Within ML-r2SCAN+rVV10, Ag1 Cl2 F2 Rb2 in No. 64 is found to have a density-of-states mass m<sub>d</sub>* for holes of 3.57 m₀.